Learned estimates of DFT results for possibly hypothetical materials (not first-principles results).

Within ML-r2SCAN with HSE06's shift, glassy titanium-germanium-antimony-sulfur (54 at.% Ti, 21 at.% Ge, 19 at.% Sb and 6 at.% S) (remark: a learned potential made the glass; this method failed a lab check) is found to have a predicted Tauc gap of 2.42 eV.

Ti2Ac2O7 (Fd-3m, no. 227) (at 300 K) was studied in ML-r²SCAN, where its isotopically pure lattice thermal conductivity equals 1.80 W/(m K).

a (10-10)-oriented Nb18Mg7O36 surface (P-3m1, no. 164) was studied in ML-r²SCAN, where its surface energy equals 1.57 J/m².

Within ML-r²SCAN, Hf2N2Po (P-4m2, no. 115) is found to have a mean lattice thermal conductivity with one isotope of each element at 300 K by the Boltzmann equation in r2SCAN of 10.3 W/(m K).

Within an ML model of a dielectric-dependent hybrid with spin–orbit coupling, β-AlIn0.5Ga0.5O3/β-Al1.25In0.5Ga0.25O3 on β-Al0.5Ga1.5O3(001) (remark: this method failed a lab check) is found to have an electron barrier from the first layer into the second of 0.33 eV.

Within ML-r²SCAN, InTi3N (Pm-3m, no. 221) is found to have a mean linear thermal expansion at 300 K of 6.7 ppm/K.

The (100) surface of SrCaI4 (P2/m) was studied in ML-r2SCAN+rVV10, where its ionization potential equals 6.98 eV.

Within ML-r2SCAN+rVV10, Rb3Br2F (Cmcm, no. 63) is found to have a predicted band gap of 4.85 eV.